compound, symmetry, system, method, remark, result
nitryl fluoride, C2/c, "(001)-oriented surface, from the bulk band edges", ML-r2SCAN+rVV10, -, VBM depth below vacuum 8.95 eV
1L GeSe on a Zn(10-10) electrode, -, -, ML-r2SCAN+rVV10, -, work of separation without relaxation 0.56 J m⁻²
Rh2CoY6, P21/c, -, ML-r²SCAN, -, intraband plasma frequency 1.73 eV
PtIn2/3C-SiC(001), -, -, ML-r2SCAN with HSE06 band edges, this method failed a lab check, electron Schottky barrier 0.77 eV
amorphous Ge10Si8Te70Se12, -, -, an ML model of a learned potential, -, ρ_mass 5.02 g/cm3
TiSnO3, P4mm, V_{O} defect, ML-DD-RSH-CAM, further charges may be stable, (1+/0) level relative to the valence band maximum 2.28 eV
Al3CuP2Se2, P-4m2, C_{P} defect, ML-HSE06, further charges may be stable, (0/1-) level relative to the valence band maximum 0.11 eV
ZnGe9N6O5, Cm, -, ML-r²SCAN, -, estimated band gap 1.93 eV
Ba5AcO6, C2/m, (001) surface, ML-r²SCAN, -, E_vac − E_F 2.64 eV
amorphous Hf88Al8B4 oxide, -, -, ML-r²SCAN, a learned potential made the glass, static relative permittivity 17.9
Ca2LaGe4Os4, Immm, -, ML-r²SCAN, -, intraband plasma frequency 2.80 eV
LuCsS2, Pma2, (001)-oriented surface, ML-r²SCAN, -, VBM depth below vacuum 1.93 eV
1L BiOCl on a ZrSiS electrode, -, -, ML-r2SCAN+rVV10, -, work of separation without relaxation 0.23 J m⁻²
amorphous As11Al4Te64Se21, -, -, ML-r2SCAN+D3, a learned potential made the glass, estimated band gap excluding tail states 1.00 eV
Ti2Zr4CeO14, P-1, -, ML-r2SCAN+rVV10, -, "lattice contribution to the thermal conductivity at 300 K (directional average, single isotope per element, r2SCAN + BTE) 3.3 W/m-K"
Pt2Ti4C3, P-3m1, "Pt_C–C_Pt double antisite, charge: 0", ML-r²SCAN, -, formation energy of a pair of neighbouring anti-site defects 2.77 eV
ordered Mg0.4Cd0.2Zn0.4S, P1, -, ML-r2SCANh, -, ε(0) 7.5
Bi3TlKCs9F21, P21, -, ML-r²SCAN, -, G 9.2 GPa
interface of Ga0.125In0.875As with GaAs grown on InP(001), -, -, ML-HSE06 + spin-orbit coupling, this method failed a lab check, VBO (In0.875Ga0.125As relative to GaAs) -0.05 eV
Cu2FePS4, Pmn21, -, ML-r²SCAN, -, α_V/3 at 300 K 9.8 10⁻⁶/K
TiGa3(001) (I4/mmm)/Ag2O(100) (Pn-3m), -, -, ML-r2SCAN+rVV10, this method failed a lab check, interfacial work of separation 3.70 J m⁻²
ScCe3Te2, C2/c, -, ML-r2SCAN+rVV10, -, compression modulus 50.5 GPa
SrVO3/ZnO(0001), -, -, ML-r2SCAN with HSE06 band edges, this method failed a lab check, electron Schottky barrier -0.68 eV
interface of Pb0.5Sr0.5ZrO3 with PbHfO3 grown on KNbO3(001), -, -, an ML model of a dielectric-dependent hybrid + spin-orbit coupling, this method failed a lab check, VBO (Sr0.5Pb0.5ZrO3 relative to PbHfO3) 0.24 eV
CuMn, Cmcm, (100)-oriented surface, ML-r2SCAN+rVV10, -, surface energy σ 1.96 J m⁻²
Bi2Rh, Pa-3, "neutral V_{Rh} defect, Rh-rich", ML-r²SCAN, -, formation energy E_f 1.01 eV
amorphous Si72Sc25Ta3 oxynitride with 27% N, -, -, ML-r²SCAN, a learned potential made the glass, energy of formation (E_form) -2.52 eV per atom
Mo2ZrS8, P213, -, ML-r2SCANh, without LO-TO splitting, top zone-centre optical mode 534 cm-1
CaLa2O4, Fm-3, -, ML-r2SCANh, -, estimated band gap 4.73 eV
TaNbMn2, P4/mmm, (421) surface, ML-RPBE, -, E_ad of C using RPBE 0.95 eV
Nb2Hf2PC2N, Cmm2, (100)-oriented surface, ML-r²SCAN, -, surface energy σ 1.83 J m⁻²
interface of GaSb with Al0.0625Ga0.9375As0.5625Sb0.4375 grown on InAs(001), -, -, ML-HSE06 + spin-orbit coupling, this method failed a lab check, VBO (GaSb relative to Al0.0625Ga0.9375As0.5625Sb0.4375) 0.15 eV